ML-r²SCAN with HSE06 band edges predicts that Te incorporated on the As sublattice in monoclinic AsRhSb (space group P21/c) (remark: further charges may be stable) has a (+/0) thermodynamic transition level above the valence band edge of 0.5 eV.
ML-HSE06 gives Sn incorporated on the Te sublattice in rhombohedral Bi3ScTe6 (space group R-3m) (remark: further charges may be stable) a (+/0) thermodynamic transition level above the valence band edge of 0.3 eV.
ML-r²SCAN with HSE06 band edges gives Br incorporated on the S sublattice in monoclinic BFeS (space group P21/c) (remark: further charges may be stable) a (+/0) thermodynamic transition level above the valence band edge of 0.9 eV.
ML-HSE06 gives Sr incorporated on the Al sublattice in tetragonal Al2Hg5Te8 (space group I-4m2) (remark: further charges may be stable) a (+/0) thermodynamic transition level above the valence band edge of 0.2 eV.
ML-HSE06 gives Pr incorporated on the Cd sublattice in rhombohedral AlCdSSb (space group R3m) (remark: further charges may be stable; 4f levels left out) a (+/0) thermodynamic transition level above the valence band edge of 1.0 eV.
ML-HSE06 predicts that interstitial Pa in Li2AgPaS4 (space group P-1) (remark: further charges may be stable) has a (+/0) thermodynamic transition level above the valence band edge of 1.8 eV.
ML-HSE06 predicts that a Cd interstitial in monoclinic Cd3STe2 (space group Cc) (remark: further charges may be stable) has a (+/0) thermodynamic transition level above the valence band edge of 1.5 eV.
ML-DD-RSH-CAM predicts that an O vacancy defect in triclinic Ba2O9P2Te (space group P-1) (remark: further charges may be stable) has a (+/0) thermodynamic transition level above the valence band edge of 4.1 eV.
ML-r²SCAN with HSE06 band edges gives As incorporated on the Si sublattice in tetragonal O4SiZr (space group I41/a) (remark: further charges may be stable) a (+/0) thermodynamic transition level above the valence band edge of 4.3 eV.
ML-HSE06 predicts that Si incorporated on the O sublattice in triclinic O18Pb6Sn3UW2 (space group P-1) (remark: further charges may be stable) has a (+/0) thermodynamic transition level above the valence band edge of 1.0 eV.
ML-r²SCAN with HSE06 band edges predicts that B incorporated on the Zn sublattice in orthorhombic S4Y2Zn (space group Pnma) (remark: further charges may be stable) has a (+/0) thermodynamic transition level above the valence band edge of 3.0 eV.
ML-r²SCAN+rVV10 with HSE06 band edges predicts that a S vacancy defect in triclinic RbS4Tl (space group P1) (remark: further charges may be stable) has a (+/0) thermodynamic transition level above the valence band edge of 0.1 eV.